Neural-network predictions for known or invented materials (not first-principles results).

We ran ML-r²SCAN+SOC on Mg₃Si₄O₁₀F₂ [P-1, #2] and found that its conduction spin splitting is 0.0 meV.